These calculated values have been blurred a little, so none is exact

Compound & Case & Functional & Remark & Migration barrier (within the (0 0 1) plane) [eV] \\
\hline
tetragonal ZrO2 & substitutional Y on the Zr sublattice diffusing with a Zr vacancy with charge -5 & approximate r2SCAN & r2SCAN's barrier changed by -0.88 eV from the smaller supercell to the larger, so it may not be converged in the cell's size; The guest and the vacancy have formal charges of one sign, so they may repel, and be kept together only by the definition; With this defect the whole of the smaller supercell can distort from the tetragonal structure, and fall in r2SCAN by 0.9 eV; The lowest form's or the saddle's largest moves, in the smaller cell and then in HSE06, add up to over 0.8 Å, so HSE06's value is less sure & 3.48 \\